| formula | space group | system | theory | remark | result |
|---|---|---|---|---|---|
| tetragonal SnBeAg2Se4 | I-4 | point defect Ni_Ag | ML-r2SCAN+rVV10 with HSE06 band edges | further charges may be stable | ε(0/+1) − E_v 0.61 eV |
| cubic Ga3Zn4Al3TeO12 | I-43m | - | ML-r2SCAN meta-GGA | - | static dielectric constant κ 7.6 |